Output of a DFT surrogate for materials that may not exist (not simulated directly)

Within an ML model of an optimally tuned hybrid with spin-orbit coupling, Lu3Ag2AuGa6O12 in C2/m is found to have an estimated E_gap of 2.4 eV.

Within ML-HSE06 hybrid DFT, Rb3CdInSnTe6 in P-1 is found to have an estimated E_gap of 1.8 eV.

Within ML-G0W0 with spin-orbit coupling, CsNb2Bi2PS15 in Pc is found to have an estimated E_gap of 2.5 eV.

Within ML-HSE06 hybrid DFT, BaSe3 (barium triselenide) in P4mm is found to have an estimated E_gap of 1.6 eV.

Within ML-HSE06 hybrid DFT, GeP7 in P2_1/c is found to have an estimated E_gap of 1.3 eV.

LaVS3 in Pnma was studied in ML-HSE06 hybrid DFT, where its estimated E_gap equals 1.1 eV.

Within ML-HSE06 hybrid DFT, RbAgCeBr6 in P-31c is found to have an estimated E_gap of 1.8 eV.

C16H20FeN14S2 in P-1 was studied in ML-HSE06 hybrid DFT, where its estimated E_gap equals 3.6 eV.

Within ML-HSE06 hybrid DFT, ScCuGe in R-3m is found to have an estimated E_gap of 0.0 eV.

Within ML-HSE06 hybrid DFT, Nb3CoSn3GeO16 in P21/m is found to have an estimated E_gap of 2.1 eV.

Within ML-HSE06 hybrid DFT, ZnC3N3H4Br in P-1 is found to have an estimated E_gap of 5.6 eV.

Within ML-HSE06 hybrid DFT, CsSiAsSe in P63mc is found to have an estimated E_gap of 2.1 eV.